Estimated by a model fitted to DFT

When SiO2(100) [P41212] covered by cubic HfC(100) is calculated with ML-predicted r2SCAN+rVV10 (remark: this method failed a lab check: work of separation), the work of separation is 2.11 J m-2.
When cubic MgSe2(100) covered by cubic KCl(110) is calculated with ML-predicted r2SCAN+rVV10, the work of separation is 0.33 J m-2.
We ran ML-predicted r2SCAN+rVV10 on orthorhombic TaNi3(100) covered by hexagonal V2AlC(0001) and found that its work of separation is 5.19 J m-2.
When orthorhombic Cu3Sn(021) covered by hexagonal LaGa2(0001) is calculated with ML-predicted r2SCAN+rVV10, the work of separation is 2.35 J m-2.
When TiSi2(010) [Cmcm] covered by cubic Ir(111) is calculated with ML-predicted r2SCAN+rVV10, the work of separation is 5.1 J m-2.
When P63/mmc Ru(10-10) on I-42d CdGeAs2(110) is calculated with ML-predicted r2SCAN+rVV10 (remark: this method failed a lab check: work of separation), the work of separation is 3.09 J m-2.
We ran ML-predicted r2SCAN+rVV10 on TiAl(101) on Si-ended V3Si(111) (A15 structure) (remark: this method has passed no lab check, and failed one on pairs that react) and found that its work of separation is 3.5 J m-2.
When C2/c Cu6Sn5(100) on Fm-3m K2SnCl6(110) is calculated with ML-predicted r2SCAN+rVV10 (remark: this method failed a lab check: work of separation), the work of separation is 0.35 J m-2.
When P63/mmc PtSn(10-10) on P21212 Pd7Se4(110) is calculated with ML-predicted r2SCAN+rVV10, the work of separation is 2.01 J m-2.
When orthorhombic Cr3C2(100) covered by hexagonal WN(10-10) is calculated with ML-predicted r2SCAN+rVV10, the work of separation is 3.44 J m-2.
We ran ML-predicted r2SCAN+rVV10 on monoclinic Pb2O3(100) covered by tetragonal HgCdTe2(100) [zincblende (110)] and found that its work of separation is 0.42 J m-2.
We ran ML-predicted r2SCAN+rVV10 on NiAl(110) on C-ended W2C(110) (ζ-Fe2N structure) (remark: this method has passed no lab check, and failed one on pairs that react) and found that its work of separation is 2.6 J m-2.